{"formula": "ordered PuSi0.5Ge1.5O6", "sg": "Pbcn, No. 60", "xc": "ML-HSE06", "predicted band gap E_g [eV]": 3.22}
{"formula": "K5Nb2V3Se5S25", "sg": "Cc, No. 9", "xc": "ML-HSE06", "predicted band gap E_g [eV]": 2.16}
{"formula": "Li2ZnPbF8", "sg": "Cmmm, No. 65", "xc": "ML-HSE06", "predicted band gap E_g [eV]": 4.06}
{"formula": "CsRbTcO3F3", "sg": "Cmc21, No. 36", "xc": "ML-HSE06", "predicted band gap E_g [eV]": 4.44}
{"formula": "ordered Ge0.875Si0.125ZrO4", "sg": "Fmm2, No. 42", "xc": "ML-HSE06", "predicted band gap E_g [eV]": 5.51}
{"formula": "Y2HfS5", "sg": "Cmcm", "xc": "ML-HSE06", "predicted band gap E_g [eV]": 2.76}
{"formula": "strontium aluminum niobate (Sr2AlNbO6)", "sg": "P21/c, No. 14", "xc": "ML-HSE06", "predicted band gap E_g [eV]": 4.78}
{"formula": "K2Pt3P2O12", "sg": "P-1", "xc": "ML-HSE06", "predicted band gap E_g [eV]": 3.11}
{"formula": "LaAlP2", "sg": "P21/c, No. 14", "xc": "ML-HSE06", "predicted band gap E_g [eV]": 1.25}
{"formula": "TbNi12B6", "sg": "R-3c, No. 167", "xc": "ML-HSE06", "remark": "4f levels left out", "predicted band gap E_g [eV]": 0.00}
{"formula": "Ag2CoI6", "sg": "P-1", "xc": "ML-HSE06", "predicted band gap E_g [eV]": 0.00}
{"formula": "ZnIn4GeTe4Se4", "sg": "Fdd2, No. 43", "xc": "ML-HSE06", "predicted band gap E_g [eV]": 1.61}
{"formula": "FrSnLaSe3", "sg": "Cmcm, No. 63", "xc": "ML-HSE06", "predicted band gap E_g [eV]": 1.70}
{"formula": "NaHoP4O12", "sg": "P21/c, No. 14", "xc": "ML-HSE06", "remark": "4f levels left out", "predicted band gap E_g [eV]": 7.74}
{"formula": "BiMgAsI2", "sg": "R3m", "xc": "ML-HSE06+D3", "predicted band gap E_g [eV]": 1.30}
{"formula": "B2PtO5", "sg": "I4/m, No. 87", "xc": "ML-HSE06", "predicted band gap E_g [eV]": 2.82}